tetragonal Sr2Ir3PtGe4 (P-4m2) by ML-DFT (r2SCAN) → reflectance (650 nm) 62.5 %
orthorhombic KRb2Br2ClF3 (Pca21) by ML-hybrid DFT (HSE06) → estimated least direct gap 3.14 eV
Mn2InSi3P9 (Pnma) by ML-hybrid DFT (HSE06) → refractive index 3.67
tetragonal Ba2Na3B3 (I-4m2) by ML-DFT (r2SCAN) → cohesive energy 3.24 eV/atom
P4/nbm BaAl2Te4(100) on F-43m AlAs(110) by ML-r2SCAN+rVV10 with HSE06 band edges → conduction offset (film less substrate) -0.44 eV
tetragonal MnNi6Sn5Pt4 (I-42m) by ML-DFT (PBEsol) → net magnetic moment 0.041 μB per atom
orthorhombic LiInSiO4 (Pnma) by ML-r2SCAN shifted to the HSE06 gap → estimated onset above band gap 0.500 eV
trigonal Si3N4(10-10)/CsLaO2(10-14) (R-3m) interface by ML-r2SCAN+rVV10 → interface dipole 3.13 eV
tetragonal Ti2Zn4Cr6Co7 (P-4m2) by ML-DFT (r2SCAN) → reflectance (633 nm) 57.2 %
rhombohedral KSnS2 (R-3m), (10-14) facet by ML-DFT (r2SCAN) → tensile surface stress averaged over directions 0.70 N/m
CoSi3P4 (I-42m) by ML-r2SCAN shifted to the HSE06 gap → birefringence at long wavelengths 0.091
orthorhombic Bi2CdGeO6 (Pbcn), temperature: 300 K by ML-DFT (r2SCAN) → lattice thermal conductivity in 100 nm grains 0.98 W/(m K)
Sr15La2Ga6Au (P4/mmm) by ML-DFT (r2SCAN) → net magnetic moment 0.030 μB per atom
orthorhombic yttrium molybdate (Pba2), N substituting for O by ML-hybrid DFT (HSE06) (remark: further charges may be stable) → transition level below conduction band (0/-1) 2.72 eV
Ba2SnO4 (Imma), at 300 K by ML-DFT (r2SCAN) → four phonon percent of heat carrying phonons scattering 9.9
trigonal Ti4HfIn7 (P-3m1) by ML-DFT (r2SCAN) → elastic constant (C12) 61 GPa
orthorhombic Cs3AgSi4 (Pmmn), temperature: 300 K by ML-DFT (r2SCAN) → median free path (heat carriers) 11.6 nm
monoclinic Cu2GeSeTe2 (Cc) by ML-r2SCAN+rVV10 → net magnetic moment 0.000 μB per atom
tetragonal PdWNi6 (P4/mmm) by ML-DFT (r2SCAN) → magnetisation 0.052 T
La4Ag2B3 (Amm2) by ML-DFT (r2SCAN) → Young's modulus 56 GPa
hexagonal SrAs (P-62m), O substituting for As, in the growth regime where the defect forms most readily by ML-r2SCAN+rVV10 with HSE06 band edges (remark: further charges may be stable) → formation energy with Fermi level at valence band top (charge +1) 2.03 eV
orthorhombic Bi7Ge2O2 (Imm2) by ML-DFT (r2SCAN) → Poisson ratio 0.340
C4H3KRu2O4 (C2/c) by ML-r2SCAN+rVV10 shifted to the HSE06 gap → birefringence at long wavelengths 0.179
monoclinic Ba3Mg5InPd3Pt7 (C2/m) by ML-DFT (r2SCAN) → states at the Fermi level 0.320 per eV per atom
rhombohedral C8H2Mn2O6 (R-3) by ML-hybrid DFT (HSE06) → estimated least direct gap with spin-orbit coupling 3.09 eV
tetragonal YAg2Sn2 (P4/nmm) by ML-DFT (r2SCAN) → reflectance (633 nm) 57.9 %
NaPr2OsO6 (P21/c), (11-3) surface by ML-DFT (r2SCAN) → filled surface states above valence top 0.417 eV
triclinic Bi6Ti3WO18 (P1) by ML-hybrid DFT (HSE06) → estimated least direct gap 3.70 eV
Ba6Sr2Mo3O9F20 (Cmcm) by ML-DFT (r2SCAN) → net magnetic moment 0.000 μB per atom
rhombohedral La3Ti4Zn (R-3m) by ML-DFT (r2SCAN) → states at Fermi level 0.93 per eV per atom
rhombohedral yttrium formate (R-3c) by ML-r2SCAN+rVV10 → electron mass (in the ab plane) 1.93 m_e
Y11SiTe7P3 (Imm2) by ML-r2SCAN+rVV10 → density 5.60 g/cm³